Task: estimate the ML-r2SCAN result for Ti6La3O2Br (C2/m).
Answer: atomic volume 20 Å3/atom

Q: What does ML-r2SCAN give for SrMg3B8Rh8N4 (I4/mmm)?
A: The atomic volume is 11 Å3/atom.

Task: estimate the ML-r2SCAN result for LaRh4Sn (F-43m).
Answer: atomic volume 18 Å3/atom

Q: What does ML-optB86b-vdW give for Ca8AuN2 (Immm)?
A: The atomic volume is 28 Å3/atom.